Approximate values from a learned model for real and hypothetical materials (not simulated directly):

crystal  theory  unrelaxed interfacial cleavage energy [J m⁻²]
monolayer WSSe (S side down) on Y(0001)  ML-r²SCAN+rVV10  2.24
monolayer BiOCl on HfSiS  ML-r²SCAN+rVV10  0.23
graphite–1L GaTe interface  ML-r²SCAN+rVV10  0.26
HfSiS–1L SnS2 interface  ML-r²SCAN+rVV10  0.24
Au(110)–1L α-In2Se3 (tetrahedral In down) interface  ML-r²SCAN+rVV10  0.63
Al(100)–1L phosphorene interface  ML-r²SCAN+rVV10  0.70
monolayer arsenene on CoSi2(110)  ML-r²SCAN+rVV10  1.34
IrTe2–1L ZrNCl interface  ML-r²SCAN+rVV10  0.22